Calculated results with some random noise added

3C-SiC (space group F-43m), B on C's site next to B on C's site; approximate HSE06; binding energy (positive if they attract) (between neutral defects): 1.18 eV
GeO2 (space group P42/mnm), Co migration by the interstitial mechanism, rutile, charge +3; approximate r²SCAN (remark: At the highest saddle the closed shell isn't the lowest electronic state; If the spin changes on the way, to 4 unpaired electrons, the barrier in r2SCAN in the smaller cell could be as low as 1.75 eV; If the spin changes on the way, to 2 unpaired electrons, the barrier in r2SCAN could be as low as 1.59 eV; If the spin changes on the way, to 2 unpaired electrons, the barrier in HSE06 could be as low as 1.46 eV); migration barrier (along [1 -1 0]): 3 eV
diamond-cubic Ge (space group Fd-3m), Al on Ge's site next to Si on Ge's site; approximate HSE06; binding energy (positive if they attract) (between neutral defects): -0.31 eV
diamond cubic silicon, defect pair of As on a lattice site and a Cl interstitial; approximate HSE06; transition level below conduction band (+2/0): 0.76 eV
bixbyite indium oxide, K_{i} diffusion, +1 charge state; approximate r²SCAN; migration barrier (in all three dimensions): 2.01 eV
wurtzite gallium nitride (space group #186), defect pair of a substitutional C impurity at the Ga site and a substitutional Li impurity at the Ga site; approximate HSE06; transition level below conduction band (+1/0): 2.77 eV
hexagonal boron nitride, defect pair of antisite N on the B sublattice and a substitutional Si impurity at the B site; approximate HSE06; binding energy (positive if they attract) (N_B(0) + Si_B(+1) → N_B–Si_B(+1)): 0.08 eV
ZnSe (space group F-43m), Ru migration by the interstitial mechanism, zinc-blende, charge +2; approximate r²SCAN (remark: The program warned of excitonic_instability at the lowest form or on the highest hop, so an electronic state may not be the lowest; At the highest saddle the closed shell isn't the lowest electronic state; If the spin changes on the way, to 2 unpaired electrons, the barrier in r2SCAN in the smaller cell could be as low as 1.50 eV; If the spin changes on the way, to 4 unpaired electrons, the barrier in r2SCAN could be as low as 1.34 eV); migration barrier (in all three dimensions): 2.16 eV
wurtzite AlN (space group P63mc), Zr on Al's site next to Zr on Al's site; approximate HSE06; transition level above valence band (0/-1): 4.52 eV
α-Al2O3 (space group R-3c), C on Al's site next to Ti on Al's site; approximate HSE06 (remark: C_Al–Ti_Al(0) has rearranged away from the named sites); transition level above valence band (+2/0): 4.41 eV
HfZrO4 (space group Pc), interstitial H next to interstitial O, an ordered alloy; approximate HSE06; transition level above valence band (+2/+1): 0.72 eV
polar orthorhombic hafnium oxide, diffusion of Hf-site Sr via Hf vacancies, -6 charge state; approximate r²SCAN; migration barrier (along [0 0 1]): 2.56 eV
MgO (space group Fm-3m), Ga on Mg's site next to Sc on Mg's site; approximate HSE06; transition level above valence band (0/-1): 6.03 eV
zircon-type ZrSiO4, defect pair of a substitutional Y impurity at the Zr site and a substitutional Y impurity at the Zr site; approximate HSE06; binding energy (positive if they attract) (Y_Zr(0) + Y_Zr(0) → Y_Zr–Y_Zr(0)): -0.11 eV
quartz (silica) (space group #154), defect pair of a substitutional Zr impurity at the Si site and a substitutional Zr impurity at the Si site; approximate HSE06; transition level above valence band (0/-1): 6.74 eV
tetragonal rutile tin dioxide, defect pair of a substitutional Ta impurity at the Sn site and a Sn vacancy defect; approximate HSE06 (remark: Ta_Sn–v_Sn(+2) can rearrange into a lower defect; the host may rearrange around Ta_Sn–v_Sn(+2); a lower state of Ta_Sn–v_Sn(+2) may be missing; Ta_Sn–v_Sn can rearrange into a lower defect; v_Sn(0) can rearrange into a lower defect; the host may rearrange around v_Sn(0); v_Sn can rearrange into a lower defect); binding energy (positive if they attract) (Ta_Sn(+1) + v_Sn(0) + h⁺ → Ta_Sn–v_Sn(+2)): 3.32 eV
CaF2 (space group Fm-3m), Na on Ca's site; approximate HSE06; transition level below conduction band (0/-1): 8.57 eV
diamond (carbon), defect pair of As on a lattice site and O on a lattice site; approximate HSE06 (remark: As_C–O_C(0) has rearranged away from the named sites); binding energy (positive if they attract) (As_C(+1) + O_C(-1) → As_C–O_C(0)): 3.39 eV
m-zirconia, defect pair of a substitutional Ca impurity at the Zr site and a substitutional Ga impurity at the Zr site; approximate HSE06; binding energy (positive if they attract) (Ca_Zr(-2) + Ga_Zr(-1) → Ca_Zr–Ga_Zr(-3)): -0.19 eV
bixbyite scandium oxide, defect pair of a substitutional Mg impurity at the Sc site and a substitutional Si impurity at the Sc site; approximate HSE06 (remark: the host may rearrange around Mg_Sc(+1)); binding energy (positive if they attract) (Mg_Sc(+1) + Si_Sc(+1) → Mg_Sc–Si_Sc(+2)): 0.72 eV
bixbyite yttrium oxide, defect pair of a substitutional Si impurity at the Y site and a substitutional Zr impurity at the Y site; approximate HSE06; transition level above valence band (+3/+2): 0.67 eV
rutile titanium dioxide, Na_{i} diffusion, +1 charge state; approximate r²SCAN; migration barrier (along [0 0 1]): 0.42 eV
sphalerite (zinc sulfide), defect pair of a substitutional Cl impurity at the S site and a substitutional Cl impurity at the S site; approximate HSE06; binding energy (positive if they attract) (Cl_S(+1) + Cl_S(+1) → Cl_S–Cl_S(+2)): -0.44 eV
zircon-type hafnium silicate, Ti_{i} diffusion, +4 charge state; approximate r²SCAN (remark: r2SCAN's barrier changed by +0.55 eV from the smaller supercell to the larger, so it may not be converged in the cell's size); migration barrier (along [0 0 1]): 0.84 eV
La2O3 (space group P-3m1), Al migration by the interstitial mechanism, hexagonal, charge +3; approximate r²SCAN (remark: The lowest form distorts the whole of the smaller supercell, so paths through it had only the larger one's lighter search; The lowest form's or the saddle's largest moves, in the smaller cell and then in HSE06, add up to over 0.8 Å, so HSE06's value is less sure); migration barrier (within the (0 0 1) plane): 0.83 eV
CuAu-I ordered In0.5Ga0.5As (space group #115), defect pair of a substitutional Be impurity at the Ga site and a substitutional C impurity at the As site, an ordered alloy; approximate HSE06; binding energy (positive if they attract) (Fermi level at the conduction band's bottom): -0.27 eV
fcc copper, diffusion of Cu-site Cr via Cu vacancies; approximate r²SCAN; migration barrier (in all three dimensions): 0.61 eV
beta-gallium oxide, defect pair of a substitutional Hf impurity at the Ga site and a native O interstitial; approximate HSE06; transition level above valence band (+2/+1): 0.05 eV
wurtzite zinc oxide (space group #186), defect pair of a substitutional Cl impurity at the O site and a substitutional N impurity at the O site; approximate HSE06; binding energy (positive if they attract) (Fermi level at the conduction band's bottom): 0.53 eV
molybdenite (molybdenum disulfide) (space group #194), defect pair of a substitutional C impurity at the S site and a substitutional W impurity at the Mo site; approximate HSE06; binding energy (positive if they attract) (C_S(-1) + W_Mo(0) → C_S–W_Mo(-1)): 0.13 eV
rock-salt zirconium nitride, diffusion of N-site P via N vacancies; approximate r²SCAN; migration barrier (in all three dimensions): 3.61 eV
sinoite (disilicon dinitride oxide), nitrogen–silicon divacancy; approximate HSE06 (remark: v_N–v_Si can rearrange into a lower defect; v_N(0) can rearrange into a lower defect; v_N can rearrange into a lower defect; v_Si can rearrange into a lower defect); binding energy (positive if they attract) (between neutral defects): 4.88 eV